# A fitted model's guesses for real and hypothetical materials (not calculations)

[ML-r2SCAN] Dy3Tl5 (Cmcm): shear modulus = 23.0 GPa
[an ML model of a dielectric-dependent hybrid with spin–orbit coupling] PbTiO₃–LaScO₃ heterointerface, strained to NaNbO₃ (001) (remark: this method failed a lab check): conduction band offset of LaScO₃ with respect to PbTiO₃ = 2.79 eV
[ML-r²SCAN+rVV10 with HSE06 band edges] Pnma LaYO3(100) on Pm-3m KMnF3(100): valence band offset of LaYO₃ with respect to KMnF₃ = 0.07 eV
[ML-r2SCAN] orthorhombic Ga2 O6 Sr3 (Cmc2₁): valence-band hole effective mass = 5.2 m0
[ML-r2SCAN] ZnTeSe (P21/c): clamped-ion permittivity ε_∞ computed with the r2SCAN functional = 9.6
[ML-r²SCAN+rVV10] (111) tetragonal Sc1 Te2 surface (P4/nmm): surface energy σ = 0.39 J/m2
[ML-r²SCAN+rVV10] 1L-PtTe₂ contacted by W(111): unrelaxed work of separation W_sep = 2.94 J/m2
[ML-r²SCAN+rVV10] orthorhombic Mo1 O7 Si2 (Pnc2): bulk elastic modulus = 34.3 GPa
[ML-HSE06 with spin–orbit coupling] GaAs0.4375Sb0.5625/Al0.6875Ga0.3125Sb on GaSb(001) (remark: this method failed a lab check): conduction band offset of Al₀.₆₈₇₅Ga₀.₃₁₂₅Sb with respect to GaAs₀.₄₃₇₅Sb₀.₅₆₂₅ = 0.88 eV
[ML-HSE06] monoclinic Mo1 O12 Te3 (P2₁): total (electronic + ionic) dielectric constant = 15.0
[ML-r²SCAN+rVV10] TiNbRh2 (Fm-3m): bulk elastic modulus = 223 GPa
[ML-r²SCAN+rVV10] hexagonal C1 Ho2 Te1 (P6₃/mmc): shear modulus = 69 GPa